| crystal | space group | system | theory | remark | result |
|---|---|---|---|---|---|
| BePd on GaAs(001) | - | - | ML-r2SCAN with HSE06 band edges | this method failed a lab check | Schottky barrier to the conduction band 0.7 eV |
| CsAl3(SO4)2(OH)6 | R-3m, No. 166 | - | ML-DFT-r2SCAN | without LO-TO splitting | ω_max(Γ) 3580 cm-1 |
| Ta2Ti3Ge4 | Pnma | (121) surface | ML-DFT-r2SCAN | - | work function φ 4.4 eV |
| Tb2ScGe2 | P4/mbm, No. 127 | neutral V(Ge) center, Ge-rich conditions | ML-DFT-r2SCAN | - | E_form 3.0 eV |
| carbon (C) | P6_3/mmc, No. 194 | dilute N(C) center | ML-r2SCAN+rVV10 | - | enthalpy of solution from the pure element 1.0 eV |
| LaIrGa3 | Pnma | - | ML-DFT-r2SCAN | - | plasma energy ħω_p 3.3 eV |
| tetragonal Sr2ZnMoO6 | - | H(O) center | ML-r2SCAN with HSE06 band edges | further charges may be stable | transition level ε(+/0) measured from the VBM 3.0 eV |
| junction between In0.125Al0.3125Ga0.5625N and GaN on GaN(10−10) | - | - | ML-HSE06 + spin-orbit coupling | this method failed a lab check | band offset CBM(second layer) − CBM(first layer) 0.0 eV |
| SiN0.613 glass (2.391 g/cc) | - | - | ML-DFT-r2SCAN | a learned potential made the glass | total dielectric constant (electronic + ionic) 12 |
| a-SiO2/a-HfO2 (Zr oxide layer) | - | - | ML-DFT-r2SCAN | a learned potential made the glass; this method failed a lab check; the HfO2 is largely crystalline | Vth change -0.09 V |
| Pnma SrCaSi (100)/I4/mmm Ca4Bi2O (001) junction | - | - | ML-r2SCAN+rVV10 | this method failed a lab check | work of separation per unit area 0.9 J m-2 |
| hafnium zirconium niobium oxide glass (Zr/(Hf+Zr+Nb) = 0.4, Nb/(Hf+Zr+Nb) = 0.12) | - | - | ML-DFT-r2SCAN | a learned potential made the glass | total dielectric constant (electronic + ionic) 22 |
| Im-3m V (110)/P-4m2 Ga2AsP (100) [zincblende (110)], fit 4 | - | - | ML-r2SCAN+rVV10 with HSE06 band edges | this method failed a lab check | Schottky barrier to the conduction band 0.8 eV |
| CsAgMoS4 | P4/n | - | ML-DFT-HSE06 | - | predicted band-gap energy 2.0 eV |
| Ba2Mg(BO3)2 | R-3m | Zn on B's site | ML-r2SCAN with HSE06 band edges | further charges may be stable | transition level ε(0/−) measured from the VBM 1.5 eV |
| K7Tl11W | Pnnm, No. 58 | neutral V(K) center, K-rich conditions | ML-DFT-r2SCAN | - | E_form 1.0 eV |
| Po3SO8 | Ia-3 | - | ML-DFT-HSE06 | - | predicted band-gap energy 3.5 eV |
| SrMgRu | Cmce, No. 64 | - | ML-DFT-r2SCAN | - | bulk modulus B_0 42 GPa |
| Ti4Co5 | C2/m, No. 12 | - | ML-DFT-r2SCAN | - | plasma energy ħω_p 2.4 eV |
| amorphous Si88Ga12 oxynitride with 20% N | - | - | ML-r2SCAN+rVV10 | a learned potential made the glass | elastic modulus (E) 95 GPa |
| Hf2Pd2Au2InGa | P-4m2, No. 115 | - | ML-DFT-r2SCAN | - | shear modulus G 26 GPa |
| Fm-3m Al (110)/Pnma CaSnO3 (001), fit 2 | - | - | ML-r2SCAN+rVV10 with HSE06 band edges | this method failed a lab check | Schottky barrier to the conduction band 0.3 eV |
| I4/mcm Ta2Si (112)/I4/mmm Pr2O2Te (101) | - | - | ML-r2SCAN+rVV10 with HSE06 band edges | this method failed a lab check; 4f levels left out | Schottky barrier to the conduction band 0.6 eV |
| Zn3In2Ga4S12 | P-6m2, No. 187 | - | ML-r2SCAN+rVV10 | - | predicted band-gap energy 1.0 eV |